Estimated by a model fitted to DFT

Calculations on Pm-3m ScPt3 (100)/I4/mmm NbPd3 (001) with ML-r²SCAN+rVV10 yield a work of separation of 5.99 J/m².
Calculations on P6/mmm SrPd5(10-10) on P63/mmc Os(0001) with ML-r²SCAN+rVV10 yield a work of separation of 3.89 J/m².
Calculations on I4/mmm In (110)/Cmc2_1 MoP2 (111) with ML-r²SCAN+rVV10 yield a work of separation of 1.57 J/m².
Calculations on Fd-3m ZrW2 (111)/Fm-3m Al (111) with ML-r²SCAN+rVV10 yield a work of separation of 4.45 J/m².